According to ML-r²SCAN+rVV10 with HSE06 band edges, a hexagonal V2AlC(0001)/orthorhombic Ba2ZnSb2(010) stack (remark: this method failed a lab check) has an electron barrier of 0.08 eV.
According to ML-r²SCAN+rVV10, orthorhombic Cs5Y3Be3Sb2S13 in #63 has a mean electron effective mass of 0.86 electron masses.
At the ML-HSE level, monoclinic C2H8AsNO3 in #4 shows a predicted band gap of 5.52 eV.
At the ML-r²SCAN level, the tetragonal HgGaSbTe(100) surface in #76 shows an ionization potential of 4.92 eV.
According to ML-r²SCAN+U+rVV10, monoclinic SrMnSi2O6 in #15 has a predicted band gap of 3.66 eV.
At the ML-r²SCAN level, a (111)-oriented surface of tetragonal lanthanum palladium platinum germanide (La2PdPt3Ge4) in #115 shows a work function of 3.92 eV.
According to ML-r²SCAN+rVV10, tetragonal zinc cobalt copper antimonide (Zn2CoCuSb2) in #107 has a predicted band gap of 0.00 eV.
At the ML-HSE level, the (001) surface of SrSnSe3 in Pnma (from the bulk band edges) shows an ionization potential of 6.25 eV.
According to ML-DFT-LDA, La3Zn4Cu2Si6Ni3 in Cmcm has a formation energy of -0.58 eV per atom.
At the ML-r²SCAN level, monoclinic Y-Mg-Pd compound Y2Mg3Pd2 in #12 shows a bulk modulus of 65 GPa.
At the ML-r²SCAN+U level, FrFeMo2O8 in P-3 shows a hole mass of 8.2 m_e.
According to ML-DD-RSH-CAM, H(i) in cubic calcium gold antimonide (Ca2AuSb) in #225 (remark: further charges may be stable) has a transition level above valence band (+1/0) of 0.17 eV.
According to ML-r²SCAN, the tetragonal W-Tc compound W7Tc(100) surface in #123 has a surface energy of 3.38 J/m².
At the ML-HSE06 + spin-orbit coupling level, the AlGaAs (Al fraction 0.25)/In0.375Ga0.625As0.0625P0.9375 heterojunction (substrate: AlP0.75Sb0.25(001)) (remark: this method failed a lab check) shows an electron barrier from the first layer into the second of 0.01 eV.
At the ML-r²SCAN level, tetragonal La-Ag-Zn compound La4AgZn in #123 shows a formation energy of -0.20 eV per atom.
According to ML-r²SCAN, amorphous As68Y23Ti9 oxynitride with 9% N (remark: a learned potential made the glass) has a formation energy of -2.29 eV/atom.
At the ML-r²SCAN+rVV10 with HSE06 band edges level, Imm2 Cu2GeTe3(121) on Ia-3 La2O3(110) (remark: this method failed a lab check) shows an electron barrier of 2.44 eV.
According to ML-r²SCAN+rVV10, the rock salt-structured HfN(001)/Sn(100) interface (remark: this method failed a lab check) has a work of separation of 1.79 J/m².
According to ML-r²SCAN+rVV10, monoclinic LiMgAuAl2O5 in #11 has a hole mass of 0.84 m_e.
At the ML-r²SCAN, quasi-harmonic to first order level, orthorhombic molybdenum hafnium nitride (MoHf2N3) in #71 shows a mean linear thermal expansion at 300 K by r2SCAN of 6.1 10⁻⁶/K.
At the ML-r²SCAN level, YCa8Ir4 in I4/mmm shows a predicted band gap of 0.00 eV.
At the ML-r²SCAN+rVV10 level, LiZn2AlS4 in I-42m shows a predicted band gap of 3.51 eV.
At the ML-r²SCAN level, 45In2O3-21.7Al2O3-33.3SnO2 glass (mol%) (remark: a learned potential made the glass) shows a static dielectric constant of 14.1.
According to ML-r²SCAN+U, orthorhombic Sc3O4Br in #63 has a mean electron effective mass of 1.65 electron masses.
According to ML-r²SCAN with HSE06 band edges, V(As) in orthorhombic BeSiAsP in #24 (remark: further charges may be stable) has a transition level above valence band (0/-1) of 1.41 eV.
At the ML-r²SCAN+rVV10 with HSE06 band edges level, the orthorhombic MgTe2O5(110)/cubic BaS(100) interface shows a valence offset (film less substrate) of -0.27 eV.
At the ML-r²SCAN level, CdGaAsTe in R3m shows a mean lattice thermal conductivity with one isotope of each element at 300 K by the Boltzmann equation in r2SCAN of 6.7 W/(m K).
According to ML-r²SCAN+U+rVV10, K6Cr5IBr3Cl15 in R-3m has a predicted band gap of 0.00 eV.
At the ML-r²SCAN+rVV10 level, monoclinic C10H16N2O2 in #15 shows a mean electron effective mass of 4.3 electron masses.
At the ML-r²SCAN level, the orthorhombic Zn-Sm compound Zn2Sm(010) surface in #31 shows a surface energy of 1.21 J/m².
At the ML-r²SCAN level, RuOs on an amorphous HfO2 substrate (remark: a learned potential made the glass; this method failed a lab check) shows an effective work function of 4.40 eV.
At the ML-r²SCAN level, the (001) surface of SSiTe in Pbca shows an ionization potential of 5.71 eV.